Estimates for ideal, clean interfaces

Crystal  Method  Remark  Work of separation [J m⁻²]
film of CuAu3(111) on Mg(0001)  surrogate r2SCAN+rVV10  -  2.43
film of IrO2(110) on Rh(111)  surrogate r2SCAN+rVV10  -  2.6
film of HgIn(10-14) on cubic CdSe(100)  surrogate r2SCAN+rVV10  this method failed a lab check: work of separation  0.8
CuPd(110) on CaWO4(001) (scheelite structure)  surrogate r2SCAN+rVV10  this method failed a lab check: a work of adhesion's change between two substrates  0.65
film of PtAl(110) on ScAlO3(100)  surrogate r2SCAN+rVV10  this method failed a lab check: work of separation  2.05
film of V2AlC(0001) on Pt(100)  surrogate r2SCAN+rVV10  -  6.39
film of PtTe(0001) on LaNbO4(110)  surrogate r2SCAN+rVV10  this method failed a lab check: work of separation  0.54
Ce(111)/MgTiO3(10−14)  surrogate r2SCAN+rVV10  this method failed a lab check: a work of adhesion's change between two substrates  1.74
film of TbHg(100) on CuAl2(211)  surrogate r2SCAN+rVV10  -  2.71
film of ZrN(100) on LiCl(100)  surrogate r2SCAN+rVV10  this method failed a lab check: work of separation  0.56
film of YB12(110) on Mg(0001)  surrogate r2SCAN+rVV10  -  2.33
film of Dy(0001) on V3Sb(110)  surrogate r2SCAN+rVV10  -  3.5
film of Ta3N5(001) on Cu2HgGeS4(110)  surrogate r2SCAN+rVV10  -  1.05
C2/c LaNbO4(010) on Fm-3m Na2Te(111)  surrogate r2SCAN+rVV10  -  0.39
Sn(100)/YPO4(100)  surrogate r2SCAN+rVV10  this method failed a lab check: a work of adhesion's change between two substrates  0.47
film of IrGe(001) on cubic PbTiO3(100)  surrogate r2SCAN+rVV10  this method failed a lab check: work of separation  1.24